Rough figures, taken from calculations and perturbed at random.

Property: W_sep; system: cubic NbIr3(110) deposited on rhombohedral BaTiO3(11-20) (remark: this method failed a lab check: work of separation); approximate r2SCAN+rVV10 value: 1.84 J/m2.
For a system consisting of orthorhombic W2C(010) deposited on cubic LaRu2(111), the approximate r2SCAN+rVV10 W_sep is about 4.36 J/m2.
Next is trigonal HfS2(0001) deposited on monoclinic Nb2O5(001), where approximate r2SCAN+rVV10 puts the W_sep at about 0.0 J/m2.
For Fe(110) on a rock salt-structured ZrN(001) substrate, we find the approximate r2SCAN+rVV10 W_sep to be 3.19 J/m2.
[approximate r2SCAN+rVV10] The W_sep for tetragonal Nb5Si3(101) deposited on rhombohedral ZnPtF6(01-12) (remark: this method failed a lab check: work of separation) is 3.8 J/m2.
In the case of cubic MgO(100) deposited on tetragonal Sr3SiO5(101), the W_sep from approximate r2SCAN+rVV10 is 1.1 J/m2.
If you need the W_sep for tetragonal Ti5Te4(110) deposited on cubic VN(100), approximate r2SCAN+rVV10 gives about 0.93 J/m2.
We consider Fm-3m ZrO2(111) on P42/mnm MgF2(100), for which the approximate r2SCAN+rVV10 W_sep is 0.80 J/m2.
